Machine-learning estimates, not calculations

We ran estimated r2SCAN+rVV10 on SrRuO<sub>3</sub> (010) grown on Cu<sub>3</sub>TaSe<sub>4</sub> (100) (remark: this method failed a lab check: work of separation) and found that its interface separation energy is 1.13 J m⁻².

We ran estimated r2SCAN+rVV10 on HfS<sub>3</sub> (001) grown on RbIO<sub>3</sub> (11-20) and found that its interface separation energy is 0.27 J m⁻².

When P4/nmm InBi(102) on Pnnm CrB4(001) is calculated with estimated r2SCAN+rVV10, the interface separation energy is 1.78 J m⁻².

When FeGa<sub>3</sub> (001) grown on CuGaO<sub>2</sub> (01-12) is calculated with estimated r2SCAN+rVV10, the interface separation energy is 1.16 J m⁻².

When P4/mmm MnPd(001) on I4/mmm Y2BiO2(001) is calculated with estimated r2SCAN+rVV10, the interface separation energy is 2.97 J m⁻².

We ran estimated r2SCAN+rVV10 on BiO<sub>2</sub> (100) grown on ZrSe<sub>3</sub> (001) and found that its interface separation energy is 0.23 J m⁻².

We ran estimated r2SCAN+rVV10 on F-43m GaSb(110) on Ama2 Sr2SnS4(100) and found that its interface separation energy is 0.47 J m⁻².

When the interface between Mg (0001) and Zr-terminated orthorhombic perovskite-structured CaZrO<sub>3</sub> (010) is calculated with estimated r2SCAN+rVV10 (remark: this method failed a lab check: a work of adhesion's change between two substrates), the work of interfacial separation per unit area is 0.97 J m⁻².

When Ca<sub>3</sub>VN<sub>3</sub> (010) grown on LiNbO<sub>2</sub> (0001) is calculated with estimated r2SCAN+rVV10, the interface separation energy is 1.36 J m⁻².

When Bi<sub>3</sub>Se<sub>4</sub> (0001) grown on LiGa (110) is calculated with estimated r2SCAN+rVV10, the interface separation energy is 1.22 J m⁻².

When Pt<sub>2</sub>Ge (10-11) grown on TmIn<sub>3</sub> (110) is calculated with estimated r2SCAN+rVV10, the interface separation energy is 3.11 J m⁻².

When HoTl (111) grown on NiSi<sub>2</sub> (110) is calculated with estimated r2SCAN+rVV10, the interface separation energy is 2.33 J m⁻².

We ran estimated r2SCAN+rVV10 on LaRu<sub>2</sub> (111) grown on monoclinic MoO<sub>2</sub> (10-1) and found that its interface separation energy is 2.46 J m⁻².

When Zr<sub>2</sub>Se (100) grown on VRh<sub>3</sub> (100) is calculated with estimated r2SCAN+rVV10, the interface separation energy is 3.48 J m⁻².

When I4/mmm TaNi2(110) on F-43m GaSb(110) is calculated with estimated r2SCAN+rVV10 (remark: this method failed a lab check: work of separation), the interface separation energy is 2.22 J m⁻².

When HfN (100) grown on AgI (100) is calculated with estimated r2SCAN+rVV10 (remark: this method failed a lab check: work of separation), the interface separation energy is 0.92 J m⁻².

When VNi<sub>3</sub> (112) grown on NbIr (101) is calculated with estimated r2SCAN+rVV10, the interface separation energy is 4.95 J m⁻².

When Mo<sub>3</sub>Ge (110) grown on Fe<sub>3</sub>C (010) is calculated with estimated r2SCAN+rVV10, the interface separation energy is 4.98 J m⁻².

When LuRh<sub>2</sub> (100) grown on Ru (10-11) is calculated with estimated r2SCAN+rVV10, the interface separation energy is 4.36 J m⁻².

When Pd<sub>3</sub>S (110) grown on Ra (110) is calculated with estimated r2SCAN+rVV10, the interface separation energy is 2.53 J m⁻².

We ran estimated r2SCAN+rVV10 on P-3m1 Tm2O2S(0001) on Cmce LaOS(111) and found that its interface separation energy is 0.73 J m⁻².

When the interface between Bi (0001) and CrB-structured VB (111) is calculated with estimated r2SCAN+rVV10 (remark: this method has passed no lab check, and failed one on pairs that react), the work of interfacial separation per unit area is 1.23 J m⁻².

When F-43m CdTe(110) on F-43m CdS(110) is calculated with estimated r2SCAN+rVV10, the interface separation energy is 0.3 J m⁻².

When Rh (110) grown on CoSn<sub>2</sub> (110) is calculated with estimated r2SCAN+rVV10, the interface separation energy is 3.72 J m⁻².